Surrogate-model predictions

With estimated r2SCAN+rVV10, we obtain for TiAl(101) on RuSi(110) (caesium chloride structure) (remark: this method has passed no lab check, and failed one on pairs that react) a work of separation of 3.67 J/m². Calculations on AlTi4N3(0001) on top of Zr2Ni(101) with estimated r2SCAN+rVV10 yield a work of separation of 3.81 J/m². With estimated r2SCAN+rVV10, we obtain for R-3 Pd20Te7(01-12) on P63/mmc NiSb(10-11) a work of separation of 2.4 J/m². Calculations on HfSi2(021) on top of Pt2Si(112) with estimated r2SCAN+rVV10 yield a work of separation of 2.84 J/m². Calculations on Pm-3m NiAl(110) on Fd-3m SrPd2(110) with estimated r2SCAN+rVV10 yield a work of separation of 2.73 J/m². Calculations on P63/mmc Zr2InN(10-10) on Fm-3m NiSi2(111) with estimated r2SCAN+rVV10 yield a work of separation of 1.9 J/m². Calculations on LaRh2(111) on top of VTc(110) with estimated r2SCAN+rVV10 yield a work of separation of 3.13 J/m². With estimated r2SCAN+rVV10, we obtain for Pd7Se2(100) on top of VIr3(111) a work of separation of 3.49 J/m².